Neural-network predictions for possibly hypothetical materials (not first-principles results):

ZnIr5Sc4 (P4/mmm) was studied in ML-r²SCAN, where its cohesive energy (E_coh) equals 6.26 eV per atom.